Q: What does ML-HSE06 give for MnPd5Sb2O11 (Cmcm)?
A: The predicted least direct gap is 1.1 eV.

Q: What does ML-HSE06 give for Sr5Mg9In2As2Se12 (P-1)?
A: The predicted least direct gap is 2.2 eV.

Q: What does ML-r²SCAN+U give for Y2ZnO4 (Cmce)?
A: The predicted least direct gap is 2.8 eV.

Q: What does ML-HSE06 give for VNbRbBr4O3 (C2)?
A: The predicted least direct gap is 2.7 eV.

Q: What does ML-r2SCAN give for Fe4In3Cd2SbTe14 (P-31c)?
A: The predicted least direct gap is 0.5 eV.

Task: estimate the ML-r2SCAN result for Cu2SiO3 (C2221).
Answer: predicted least direct gap 1.3 eV

Task: estimate the ML-r²SCAN+rVV10 result for CsF (Pm-3m).
Answer: predicted least direct gap 6.8 eV

Task: estimate the ML-HSE06 result for BeMgSe2 (Pna21).
Answer: predicted least direct gap 4.2 eV